| formula | space group | theory | bulk modulus [GPa] |
|---|---|---|---|
| Ag2Ni2AsO6 | P1 | ML-r2SCAN+U | 129 |
| cubic O8Ti3Zn2 | - | ML-r2SCAN | 146 |
| NiS3Sn | C2/m | ML-r2SCAN+rVV10 | 32.7 |
| Cr4Ir5Sn | P4/mmm | ML-r2SCAN | 230 |
| Ba8Hf3S24Sn5 | Pm-3m | ML-r2SCAN | 66 |
| Cd2PtO4 | P2/c | ML-r2SCAN | 149 |
| Sr2Pt2In3 | C2/m | ML-r2SCAN | 65 |
| PtRhSi2Sr2 | P-4m2 | ML-r2SCAN | 50.6 |
| Co2Pd5Th | I4/mmm | ML-r2SCAN | 159 |
| As7K2Ni12 | P-6 | ML-r2SCAN | 118 |
| Al2Ge5Ni | I4/mmm | ML-r2SCAN | 88 |
| Lu2Np15S24Sc4 | I4/mmm | ML-r2SCAN+rVV10 | 85 |